# Properties predicted by machine learning

We ran ML-PBEsol + SOC on Sr₃GaHg₄Ge [P4/mmm, tetragonal] and found that its phonon-limited resistivity at 300 K is 57 μΩ cm.
When SrAg₅ [P6/mmm, hexagonal] is calculated with ML-r2SCAN, the phonon-limited resistivity at 300 K is 8 μΩ cm.
When LiTiB [Cmcm, orthorhombic] is calculated with ML-r2SCAN, the phonon-limited resistivity at 300 K is 22 μΩ cm.
We ran ML-PBEsol on Nb₆C [R3̄, rhombohedral] and found that its phonon-limited resistivity at 300 K is 49 μΩ cm.
We ran ML-PBEsol + SOC on Ca₂Yb₂LuSi₆Ag₄ [P4/nmm, tetragonal] and found that its phonon-limited resistivity at 300 K is 33 μΩ cm.
We ran ML-r2SCAN on AlTi₃N₂ [P6₃/mmc, hexagonal] and found that its phonon-limited resistivity at 300 K is 66 μΩ cm.
When Sc14InC9 [P4/mnc] is calculated with ML-r2SCAN, the phonon-limited resistivity at 300 K is 80 μΩ cm.
We ran ML-r2SCAN on MgSeSi₂ [Cmcm, orthorhombic] and found that its phonon-limited resistivity at 300 K is 38 μΩ cm.
When YGeSe [P4/nmm, tetragonal] is calculated with ML-r2SCAN, the phonon-limited resistivity at 300 K is 28 μΩ cm.
When TaNbFe [I4mm] is calculated with ML-r2SCAN, the phonon-limited resistivity at 300 K is 19 μΩ cm.
We ran ML-r2SCAN on Sm2Mn2Ga4Co3Rh2 [I-4m2] and found that its phonon-limited resistivity at 300 K is 69 μΩ cm.
When Hf4Zr12B3N13 [P-43m] is calculated with ML-r2SCAN, the phonon-limited resistivity at 300 K is 28 μΩ cm.